Calculated results with some random noise added

According to approximate HSE06, W on Hf's site next to Y on Hf's site in Hf0.5Zr0.5O2 in hafnia's polar orthorhombic form, with Hf and Zr in alternate (001) planes has a stabilization energy of the pair in W_Hf(+2) + Y_Hf(-1) → W_Hf–Y_Hf(+1) of 0.3 eV.